Estimates for ideal, clean interfaces

1. Im-3m Mo(100) on Pbcn Mo2C(111): ML-estimated r2SCAN+rVV10 work of interfacial separation 5.04 J/m2
2. film of monoclinic CuNbO3(110) on β-BeO2H2(001): ML-estimated r2SCAN+rVV10 work of interfacial separation 1.44 J/m2
3. film of rock-salt ThGe(100) on hexagonal Mg(10-10): ML-estimated r2SCAN+rVV10 work of interfacial separation 1.45 J/m2
4. Fm-3m Ni(111) on Fm-3m Al(100): ML-estimated r2SCAN+rVV10 work of interfacial separation 4.07 J/m2
5. C2221 Y3TaO7(010) on P4/nmm BiOF(001): ML-estimated r2SCAN+rVV10 work of interfacial separation 0.96 J/m2
6. film of spinel ZnCr2O4(111) on hexagonal K3Sb(0001): ML-estimated r2SCAN+rVV10 work of interfacial separation 1.42 J/m2
7. film of cubic HfN(100) on cubic TiW(111) [bcc (111)]: ML-estimated r2SCAN+rVV10 work of interfacial separation 3.63 J/m2
8. Ag(001) on ZnTiO3(10−14) (ilmenite structure): ML-estimated r2SCAN+rVV10 (remark: this method failed a lab check: a work of adhesion's change between two substrates) work of separation (WoS) 0.82 J/m2
9. film of hexagonal Nb3S4(10-10) on B2 HoHg(100): ML-estimated r2SCAN+rVV10 work of interfacial separation 2.51 J/m2
10. film of cubic TiIr3(110) on rhombohedral Ca2AsI(10-14): ML-estimated r2SCAN+rVV10 (remark: this method failed a lab check: work of separation) work of interfacial separation 1.84 J/m2
11. film of rhombohedral Ti8C5(01-15) on tetragonal AlInAs2(100) [zincblende (110)]: ML-estimated r2SCAN+rVV10 (remark: this method failed a lab check: work of separation) work of interfacial separation 1.89 J/m2
12. Y(0001) on Si3N4(10−10) (β-silicon nitride structure): ML-estimated r2SCAN+rVV10 (remark: this method failed its lab check) work of separation (WoS) 3.01 J/m2
13. film of α-Al(111) on cubic PbS(100): ML-estimated r2SCAN+rVV10 (remark: this method failed a lab check: work of separation) work of interfacial separation 0.82 J/m2
14. film of face-centered cubic Au(100) on hexagonal Y5Ge3(0001): ML-estimated r2SCAN+rVV10 work of interfacial separation 3.38 J/m2
15. film of cubic ZrN(100) on hexagonal Nb3Se4(10-10): ML-estimated r2SCAN+rVV10 work of interfacial separation 1.63 J/m2
16. film of cubic YPt3(111) on orthorhombic PtSi(011): ML-estimated r2SCAN+rVV10 work of interfacial separation 3.15 J/m2